Calculated results with some random noise added

1. w-AlN, Ge occupying one Al site immediately neighbouring the Ge-on-Al substitution: approximate HSE06 (remark: the host may rearrange around Ge_Al–Ge_Al(-2)) stabilization energy of the pair in Ge_Al(-1) + Ge_Al(-1) → Ge_Al–Ge_Al(-2) -0.2 eV
2. β-Ga2O3, nearest-neighbour pair of Li occupying one Ga site and a single Zr atom replacing Ga: approximate HSE06 pair binding energy (Li_Ga(-2) + Zr_Ga(+1) → Li_Ga–Zr_Ga(-1)) 1.2 eV